Formula	Functional	Remark	Work of separation [J/m²]
GeSe(100) on YPtSb(110)	ML-r²SCAN+rVV10	this method failed a lab check	0.96
P4/mmm TiAl(101) on P63/m Nb3S4(10-10)	ML-r²SCAN+rVV10	this method failed a lab check	2.10
RuO2(110) on B6As(01-12)	ML-r²SCAN+rVV10	this method failed a lab check	3.18
NiSi(111) on BaZnF4(010), coincidence cell 2	ML-r²SCAN+rVV10	this method failed a lab check	0.60
Ta2Si(101) on 1T'-MoTe2(001)	ML-r²SCAN+rVV10	this method failed a lab check	1.44
Li2Se(110) on ScNbO4(110)	ML-r²SCAN+rVV10	this method failed a lab check	0.83
CrN(100) on KTbS2(10-11)	ML-r²SCAN+rVV10	this method failed a lab check	0.48
AlGa3N4(010) [wurtzite (11-20)] on MgPSe3(0001)	ML-r²SCAN+rVV10	this method failed a lab check	0.32